Estimated by a model fitted to DFT

a film of rhombohedral GeSb₂Te₄(0001) on zircon-type CaCrO₄(100) was studied in estimated r2SCAN+rVV10, where its work of interfacial separation equals 0.32 J/m².
Within estimated r2SCAN+rVV10, Fm-3m Pd(110) on P2/c ScNbO4(110) (remark: this method failed a lab check: work of separation) is found to have a work of interfacial separation of 1.09 J/m².
a film of cubic LaRh₂(100) on monoclinic ZnAs₂(100) was studied in estimated r2SCAN+rVV10 (remark: this method failed a lab check: work of separation), where its work of interfacial separation equals 2.12 J/m².
Within estimated r2SCAN+rVV10, Ce(111) bonded to Al-terminated Ti₃AlC₂(0001) (remark: this method has passed no lab check, and failed one on pairs that react) is found to have a work of separation (WoS) of 2.69 J/m².
a film of hexagonal Ru(10-10) on TiSi₂(111) (Fddd) was studied in estimated r2SCAN+rVV10, where its work of interfacial separation equals 4.65 J/m².
Within estimated r2SCAN+rVV10, P63/mmc Ti2AlC(0001) on Pm-3n Nb3Ge(110) is found to have a work of interfacial separation of 4.2 J/m².
Within estimated r2SCAN+rVV10, a film of tetragonal LaCuOS(001) on cubic RuS₂(100) is found to have a work of interfacial separation of 1.34 J/m².
a film of C15 HfMo₂(111) on hexagonal BN(0001) was studied in estimated r2SCAN+rVV10 (remark: this method failed a lab check: work of separation), where its work of interfacial separation equals 0.9 J/m².
Within estimated r2SCAN+rVV10, Pm-3m Ni3Ge(111) on R-3c CaCO3(0001) (remark: this method failed a lab check: work of separation) is found to have a work of interfacial separation of 0.71 J/m².
Within estimated r2SCAN+rVV10, a film of cubic SrF₂(111) on tetragonal Ga₂Te₅(100) is found to have a work of interfacial separation of 0.21 J/m².
Within estimated r2SCAN+rVV10, a film of orthorhombic PdGe(101) on bcc Cs(100) is found to have a work of interfacial separation of 1.17 J/m².
Within estimated r2SCAN+rVV10, a film of bcc Li(110) on tetragonal Zr₃GeO₈(001) (remark: this method failed a lab check: work of separation) is found to have a work of interfacial separation of 1.69 J/m².
a film of cubic YPd₃(111) on cubic AlAs(110) was studied in estimated r2SCAN+rVV10 (remark: this method failed a lab check: work of separation), where its work of interfacial separation equals 1.85 J/m².
a film of orthorhombic NiGe(001) on orthorhombic Co₂Si(001) was studied in estimated r2SCAN+rVV10, where its work of interfacial separation equals 3.53 J/m².
Within estimated r2SCAN+rVV10, a film of chalcopyrite MgGeP₂(110) on antifluorite Na₂O(110) is found to have a work of interfacial separation of 1.6 J/m².
Within estimated r2SCAN+rVV10, a film of cubic TiRu(100) on fluorite CaF₂(110) (remark: this method failed a lab check: work of separation) is found to have a work of interfacial separation of 0.87 J/m².
a film of B2 PrMg(100) on hexagonal Pt₂B(0001) was studied in estimated r2SCAN+rVV10, where its work of interfacial separation equals 3.56 J/m².
a film of tetragonal TiAl₃(101) on hexagonal Nb₅N₆(10-12) was studied in estimated r2SCAN+rVV10, where its work of interfacial separation equals 3.39 J/m².
Within estimated r2SCAN+rVV10, a film of zircon-type CaCrO₄(100) on cubic CdTe(110) is found to have a work of interfacial separation of 0.49 J/m².
P-4m2 InGaAs2(100) [zincblende (110)] on I-42d CdSiAs2(101) was studied in estimated r2SCAN+rVV10, where its work of interfacial separation equals 0.66 J/m².
R-3m As(0001) on P4/mmm TiAl(001) was studied in estimated r2SCAN+rVV10, where its work of interfacial separation equals 2.89 J/m².
a film of β-Zr₂N₂S(0001) on InSe(0001) (P-6m2) was studied in estimated r2SCAN+rVV10, where its work of interfacial separation equals 0.25 J/m².
a film of trigonal Sb₂Te(0001) on rock-salt KF(100) was studied in estimated r2SCAN+rVV10 (remark: this method failed a lab check: work of separation), where its work of interfacial separation equals 0.18 J/m².
Within estimated r2SCAN+rVV10, a film of cubic LaS(100) on orthorhombic RuSb₂(010) (remark: this method failed a lab check: work of separation) is found to have a work of interfacial separation of 1.47 J/m².